At the ML-r²SCAN level, SnBe3Mg8Te12 in No. 1 shows an electronic permittivity by r2SCAN of 6.21.